Surrogate-model predictions

Rh(001) on KBr(001) (rock salt structure) was studied in estimated r2SCAN+rVV10 (remark: this method failed a lab check: a work of adhesion's change between two substrates), where its W_sep equals 0.63 J m-2. Within estimated r2SCAN+rVV10, the rock salt-type CaO (110)/Ir (001) interface (remark: this method failed a lab check: a work of adhesion's change between two substrates) is found to have a W_sep of 2 J m-2. a tetragonal Pb2ZrTiO6 (110) [perovskite (100)]/orthorhombic BaH2 (100) junction was studied in estimated r2SCAN+rVV10, where its W_sep equals 1.71 J m-2. Fd-3m YPt2(100) on Fm-3m Rh(110) was studied in estimated r2SCAN+rVV10, where its W_sep equals 4.29 J m-2. Within estimated r2SCAN+rVV10, a tetragonal Nb4O5 (100)/tetragonal AgTaF6 (001) junction (remark: this method failed a lab check: work of separation) is found to have a W_sep of 1.71 J m-2. Within estimated r2SCAN+rVV10, a cubic Ni3Si (110)/hexagonal Pd2Si (10-10) junction is found to have a W_sep of 4.16 J m-2. Within estimated r2SCAN+rVV10, a tetragonal Fe2B (101)/cubic PbF2 (111) junction (remark: this method failed a lab check: work of separation) is found to have a W_sep of 0.92 J m-2. Within estimated r2SCAN+rVV10, a cubic Ir2P (110)/cubic ScNiBi (110) junction (remark: this method failed a lab check: work of separation) is found to have a W_sep of 2.74 J m-2. a hexagonal Zr3Al3C5 (0001)/trigonal Nd2O2Se (0001) junction was studied in estimated r2SCAN+rVV10 (remark: this method failed a lab check: work of separation), where its W_sep equals 1.62 J m-2. Within estimated r2SCAN+rVV10, Fm-3m Rb2S(110) on F-43m GaN(110) is found to have a W_sep of 0.89 J m-2. a trigonal Ti3O (0001)/rhombohedral Ca2PI (0001) junction was studied in estimated r2SCAN+rVV10 (remark: this method failed a lab check: work of separation), where its W_sep equals 0.82 J m-2. a hexagonal InGaO3 (0001)/monoclinic Ag2SiS3 (10-1) junction was studied in estimated r2SCAN+rVV10, where its W_sep equals 0.61 J m-2. a tetragonal CoGa3 (001)/tetragonal SrHBr (001) junction was studied in estimated r2SCAN+rVV10 (remark: this method failed a lab check: work of separation), where its W_sep equals 0.4 J m-2. a monoclinic TaAs2 (20-1)/orthorhombic Cu3Sn (001) junction was studied in estimated r2SCAN+rVV10, where its W_sep equals 1.63 J m-2. Within estimated r2SCAN+rVV10, a tetragonal Sr4P2O (001)/cubic SrS (100) junction is found to have a W_sep of 0.51 J m-2. Within estimated r2SCAN+rVV10, a trigonal Ti3O (0001)/cubic PbSe (111) junction (remark: this method failed a lab check: work of separation) is found to have a W_sep of 2.8 J m-2. the rock salt-type KBr (110)/Cd (0001) interface was studied in estimated r2SCAN+rVV10 (remark: this method failed a lab check: a work of adhesion's change between two substrates), where its W_sep equals 0.32 J m-2. a hexagonal Pm (0001)/cubic ZrRh3 (111) junction was studied in estimated r2SCAN+rVV10, where its W_sep equals 3.65 J m-2. Within estimated r2SCAN+rVV10, a cubic Ta (110)/tetragonal HfO2 (001) junction (remark: this method failed a lab check: work of separation) is found to have a W_sep of 2.29 J m-2. Within estimated r2SCAN+rVV10, a tetragonal CuMnAs (100)/rhombohedral ScCl3 (0001) junction (remark: this method failed a lab check: work of separation) is found to have a W_sep of 0.32 J m-2. Within estimated r2SCAN+rVV10, an orthorhombic CaAg (010)/cubic Au (100) junction is found to have a W_sep of 2.32 J m-2. Within estimated r2SCAN+rVV10, a cubic CeO2 (110)/cubic K2Pt (110) junction is found to have a W_sep of 1.22 J m-2. a hexagonal Sc5Si3 (0001)/hexagonal Pt2Si3 (0001) junction was studied in estimated r2SCAN+rVV10, where its W_sep equals 3.18 J m-2. a tetragonal MgGeAs2 (100)/cubic GaSb (110) junction was studied in estimated r2SCAN+rVV10, where its W_sep equals 0.7 J m-2.